Within ML-r2SCAN+rVV10, CsBiCaI6 in R-3m is found to have an in-plane (ab) electron effective mass of 0.83 mₑ. Within ML-r2SCAN+rVV10, H$_{2}$O$_{6}$Zn$_{5}$ in P-3m1 is found to have an in-plane (ab) electron effective mass of 0.271 mₑ. H$_{3}$Mn$_{3}$O$_{12}$V$_{5}$ in R-3 was studied in ML-r2SCAN+U, where its in-plane (ab) electron effective mass equals 12.1 mₑ. CrH$_{6}$N$_{4}$ in P4$_{2}$/nmc was studied in ML-r2SCAN, where its in-plane (ab) electron effective mass equals 4.5 mₑ. Within ML-r2SCAN, F$_{6}$ReZn in R-3 is found to have an in-plane (ab) electron effective mass of 11.6 mₑ. Ba$_{3}$BiIn$_{3}$O$_{9}$ in R-3 was studied in ML-r2SCAN, where its in-plane (ab) electron effective mass equals 0.66 mₑ. Within ML-r2SCAN, Li$_{6}$S$_{2}$Te in I4/mmm is found to have an in-plane (ab) electron effective mass of 0.43 mₑ. Sr2AcIrO6 in R-3 was studied in ML-r2SCAN, where its in-plane (ab) electron effective mass equals 3.8 mₑ.